Approximate values from a learned model.

1. rhombohedral PtRuNiCu2Ta (R3): ML-r²SCAN, from the Fermi surface mean plasma frequency 2.72 eV
2. trigonal AlCaSi2 (P-3m1): ML-r2SCAN meta-GGA plasma frequency 2.35 eV